Surrogate-model predictions

CsCl-type YAg (110) deposited on orthorhombic Cr₃C₂ (001); surrogate r2SCAN+rVV10; work per unit area to separate the interface into two free surfaces 3.13 J m⁻²